Properties predicted by machine learning for possibly hypothetical materials.

[ML-r2SCAN+rVV10 with HSE06 band edges] hexagonal YB2(10-11) on trigonal CaMg2Bi2(10-11) (remark: this method failed a lab check): electron Schottky barrier = 0.46 eV
[ML-r2SCAN+rVV10 with HSE06 band edges] tetragonal MoO2(100) on cubic BN(110) (remark: this method failed a lab check): electron Schottky barrier = 4.12 eV